Within ML-r²SCAN with HSE06 band edges, Li on AlN(000-1) (remark: this method failed a lab check) is found to have an n-type barrier height of 2.4 eV.

Within ML-r²SCAN with HSE06 band edges, WRh3 on SiGe(001) (remark: this method failed a lab check) is found to have an n-type barrier height of 0.8 eV.

the interface between VAu2 and diamond (100) was studied in ML-r²SCAN with HSE06 band edges (remark: this method failed a lab check), where its n-type barrier height equals 4.1 eV.

the interface between HfC and AlN (10-10) was studied in ML-r²SCAN with HSE06 band edges (remark: this method failed a lab check), where its n-type barrier height equals 2.6 eV.

the interface between NbGa3 and Si (111), with segregated O was studied in ML-r²SCAN with HSE06 band edges (remark: this method failed a lab check), where its n-type barrier height equals 0.5 eV.

the interface between Mo2N and 4H-SiC (0001) was studied in ML-r²SCAN with HSE06 band edges (remark: this method failed a lab check), where its n-type barrier height equals 1.5 eV.

Within ML-r²SCAN with HSE06 band edges, the interface between TaB2 and 3C-SiC (110) (remark: this method failed a lab check) is found to have an n-type barrier height of 0.6 eV.

Nb5Si3 on 4H-SiC(0001) was studied in ML-r²SCAN with HSE06 band edges (remark: this method failed a lab check), where its n-type barrier height equals 1.3 eV.

the interface between ErSb and 4H-SiC (000-1) was studied in ML-r²SCAN with HSE06 band edges (remark: this method failed a lab check; 4f levels left out), where its n-type barrier height equals 2.3 eV.

Within ML-r²SCAN with HSE06 band edges, NiAs on AlN(10-10) (remark: this method failed a lab check) is found to have an n-type barrier height of 2.8 eV.

Within ML-r²SCAN with HSE06 band edges, HfSn on 3C-SiC(001) (remark: this method failed a lab check) is found to have an n-type barrier height of 0.3 eV.

Within ML-r²SCAN with HSE06 band edges, the interface between YZn12 and SiGe (100) (remark: this method failed a lab check) is found to have an n-type barrier height of 0.5 eV.

Within ML-r²SCAN with HSE06 band edges, the interface between V3Pt and diamond (111) (remark: this method failed a lab check) is found to have an n-type barrier height of 3.8 eV.

the interface between LaIr2 and GaSb (100) was studied in ML-r²SCAN with HSE06 band edges (remark: this method failed a lab check), where its n-type barrier height equals 0.2 eV.

the interface between TaPt2 and GaAs (100) was studied in ML-r²SCAN with HSE06 band edges (remark: this method failed a lab check), where its n-type barrier height equals 0.6 eV.

Within ML-r²SCAN with HSE06 band edges, the interface between LaPt5 and AlGaAs2 (001) (remark: this method failed a lab check) is found to have an n-type barrier height of 1.0 eV.